Values estimated by a neural network (not simulated directly):

Task: estimate the ML-r²SCAN shifted to the HSE06 gap result for LaSnVO6 (space group P3).
Answer: n⊥c (λ = 589 nm) 2.31